Surrogate-model predictions

beta-Ga2O3, extra, interstitial Be atom next to a F_i interstitial / ML-HSE06 / neutral binding energy 3.99 eV
h-BN [P63/mmc], Hf_B substitutional defect as a nearest neighbour of substitutional Ti on the B site / surrogate HSE06 / binding energy (Fermi level at mid-gap) 0.62 eV
zinc-blende InP, nearest-neighbor pair of Zn substituting for In and an Y_In substitution / estimated HSE06 / energy released by the reaction Y_In(0) + Zn_In(-1) → Y_In–Zn_In(-1) 0.02 eV
4H-SiC, B on the Si sublattice in the first coordination shell of the F_i defect / surrogate HSE06 / binding energy with the Fermi level at the conduction band's bottom -0.52 eV
periclase (MgO), P occupying one Mg site next to substitutional Cd on the Mg site / ML-predicted HSE06 / binding energy for E_F pinned at the valence band's top -0.68 eV
cubic ZnS, Ta substituting for Zn paired with interstitial K / estimated HSE06 / binding energy of the complex formed via Ta_Zn(0) + K_i(+1) → Ta_Zn–K_i(+1) 0.28 eV
cubic GaAs, nearest-neighbor pair of scandium substituting for gallium and oxygen substituting for arsenic / ML-HSE06 / pair binding energy at total charge -1 0.92 eV
monoclinic HfO2, Lu on Hf's site next to P on O's site / ML-estimated HSE06 / stabilization energy of the pair in Lu_Hf(-1) + P_O(+1) → Lu_Hf–P_O(0) 0.46 eV